README: all listed values are machine-learned estimates of what the stated method would give and should not be cited as calculations or measurements. Some random noise has been added.

Method: estimated HSE06; property: sequential binding energy (energy with which the preformed neutral cluster holds one further neutral interstitial); structure: a vacant site bordered by two N in substitutional positions in silicon with a single Sc interstitial attached; value: about 3.5 eV.
Property: relaxed work of separation; system: a film of Pt(001) on TiSi2(001) (C54 structure) with 1 ML of B at the interface (remark: not checked against measurements); estimated r2SCAN value: 2.40 J/m2.
With estimated r2SCAN, the relaxed interfacial work of separation for Ti-ended 211 MAX-type Ti2AlC(0001) covered first with Al at a dose of 1.1e15 cm^-2 and then with Tl(0001) (remark: not checked against measurements) is 1.2 J/m².
The entry for the dopant-decorated vacancy PAlV in Si (remark: all defects neutral) records the estimated HSE06 total binding energy as 3.5 eV.
What does estimated HSE06 give for the defect binding energy (pair and separate parts all uncharged, positive means bound) of the Se_Si substitutional defect in the first coordination shell of a single B atom replacing Si in SiGe (F-43m)? 1.52 eV.
